Within ML-r2SCAN meta-GGA, C15 ThOs₂ is found to have a Ranganathan–Ostoja-Starzewski anisotropy index of 1.97.
HfFeGa in Pnma was studied in ML-r2SCAN meta-GGA, where its Ranganathan–Ostoja-Starzewski anisotropy index equals 0.85.
PdPtW4 in P-3m1 was studied in ML-r2SCAN meta-GGA, where its Ranganathan–Ostoja-Starzewski anisotropy index equals 0.43.
C12H7LaI2O7 in Cc was studied in ML-r²SCAN+rVV10, where its Ranganathan–Ostoja-Starzewski anisotropy index equals 3.1.